Q: What does ML-r2SCAN give for amorphous Co51B21Fe28 (remark: a learned potential made the glass)?
A: The average CN is 12.2.

Task: estimate the ML-r²SCAN+rVV10 result for amorphous Ca37H35C28 at 2.078 g/cm³ (remark: a learned potential made the glass; the potential biases the coordination).
Answer: average CN 5.7

Q: What does ML-r2SCAN give for Fe-P-Nb-Si metallic glass (23 at.% P, 7 at.% Nb and 4 at.% Si, balance Fe) (remark: a learned potential made the glass)?
A: The average CN is 11.9.

Task: estimate the ML-r²SCAN+rVV10 result for amorphous C74Si26 at 2.052 g/cm³ (remark: a learned potential made the glass; the potential biases the coordination).
Answer: average CN 3.2

Q: What does ML-r2SCAN give for amorphous Zr50Hf45N5 (remark: a learned potential made the glass)?
A: The average CN is 11.9.

Task: estimate the ML-r²SCAN+rVV10 result for amorphous C50B17N33 at 2.652 g/cm³ (remark: a learned potential made the glass; the potential biases the coordination).
Answer: average CN 3.0

Q: What does ML-r2SCAN give for Co-Zr-B metallic glass (23 at.% Zr and 13 at.% B, balance Co) (remark: a learned potential made the glass)?
A: The average CN is 11.9.

Q: What does ML-r2SCAN give for amorphous Ni58N16Zr26 (remark: a learned potential made the glass)?
A: The average CN is 10.7.

Task: estimate the ML-r²SCAN+rVV10 result for a-Se-S-Ge (21 at.% S and 4 at.% Ge, balance Se) (remark: a learned potential made the glass).
Answer: average CN 2.1

Q: What does ML-r²SCAN+rVV10 give for amorphous C53Si25H22 at 2.292 g/cm³ (remark: a learned potential made the glass; the potential biases the coordination)?
A: The average CN is 3.7.

Task: estimate the ML-r2SCAN result for amorphous Fe79Sn13Pd8 (remark: a learned potential made the glass).
Answer: average CN 12.2

Q: What does ML-r2SCAN give for amorphous Ti55Al38B7 (remark: a learned potential made the glass)?
A: The average CN is 12.0.

Task: estimate the ML-r2SCAN result for amorphous Fe50B34Cu16 (remark: a learned potential made the glass).
Answer: average CN 11.8

Q: What does ML-r²SCAN+rVV10 give for a-Si-Co-O (15 at.% Co and 5 at.% O, balance Si, ρ = 2.502 g/cm³) (remark: a learned potential made the glass; the potential biases the coordination)?
A: The average CN is 4.4.

Q: What does ML-r2SCAN give for amorphous Fe42B28Ni30 (remark: a learned potential made the glass)?
A: The average CN is 12.0.

Task: estimate the ML-r²SCAN+rVV10 result for a-S-In-As (47 at.% In and 4 at.% As, balance S) (remark: a learned potential made the glass).
Answer: average CN 3.9

Task: estimate the ML-r²SCAN+rVV10 result for a-Si-Co-H-C (27 at.% Co, 13 at.% H and 2 at.% C, balance Si, ρ = 2.659 g/cm³) (remark: a learned potential made the glass; the potential biases the coordination).
Answer: average CN 5.3

Task: estimate the ML-r²SCAN+rVV10 result for amorphous As36Zr9Te55 (remark: a learned potential made the glass).
Answer: average CN 2.9

Q: What does ML-r²SCAN+rVV10 give for a-Si₀.₅₅₁C₀.₃₈₅N₀.₀₆₄:H (22 at.% H, ρ = 1.543 g/cm³) (remark: a learned potential made the glass; the potential biases the coordination)?
A: The average CN is 3.9.

Task: estimate the ML-r2SCAN result for Fe-P-C metallic glass (10 at.% P and 4 at.% C, balance Fe) (remark: a learned potential made the glass).
Answer: average CN 12.3

Task: estimate the ML-r²SCAN+rVV10 result for a-Se-Sb-P-In (26 at.% Sb, 8 at.% P and 3 at.% In, balance Se) (remark: a learned potential made the glass).
Answer: average CN 2.6

Q: What does ML-r²SCAN+rVV10 give for a-W-Si-N (31 at.% Si and 17 at.% N, balance W, ρ = 2.542 g/cm³) (remark: a learned potential made the glass; the potential biases the coordination)?
A: The average CN is 6.4.

Task: estimate the ML-r²SCAN+rVV10 result for a-Se-Al-Sb (19 at.% Al and 14 at.% Sb, balance Se) (remark: a learned potential made the glass).
Answer: average CN 2.9

Q: What does ML-r²SCAN+rVV10 give for amorphous Nb7Se69S24 (remark: a learned potential made the glass)?
A: The average CN is 2.3.

Task: estimate the ML-r2SCAN result for Zr-Cu metallic glass (29 at.% Cu, balance Zr) (remark: a learned potential made the glass).
Answer: average CN 12.3

Task: estimate the ML-r2SCAN result for amorphous Fe55P18Ge17Zr10 (remark: a learned potential made the glass).
Answer: average CN 11.4

Q: What does ML-r²SCAN+rVV10 give for a-Se-As (14 at.% As, balance Se) (remark: a learned potential made the glass)?
A: The average CN is 2.1.

Task: estimate the ML-r2SCAN result for Fe-Co-Zr metallic glass (22 at.% Co and 8 at.% Zr, balance Fe) (remark: a learned potential made the glass).
Answer: average CN 12.7

Q: What does ML-r²SCAN+rVV10 give for amorphous B57Si29C14 at 3.236 g/cm³ (remark: a learned potential made the glass; the potential biases the coordination)?
A: The average CN is 5.2.

Task: estimate the ML-r2SCAN result for amorphous Co62P30K8 (remark: a learned potential made the glass).
Answer: average CN 10.6

Q: What does ML-r²SCAN+rVV10 give for a-Sb-Ta-S (31 at.% Ta and 17 at.% S, balance Sb) (remark: a learned potential made the glass)?
A: The average CN is 6.2.

Task: estimate the ML-r²SCAN+rVV10 result for a-As-Te-Ge (28 at.% Te and 26 at.% Ge, balance As) (remark: a learned potential made the glass).
Answer: average CN 3.0